Surrogate-model predictions

## θ-Al<sub>2</sub>O<sub>3</sub> in No. 12, defect pair of antisite aluminum on the oxygen sublattice and bromine on the oxygen site
ML-DFT-HSE06 results
E<sub>bind</sub> for neutral pair from neutral constituents (isolated defects minus complex): 3.3 eV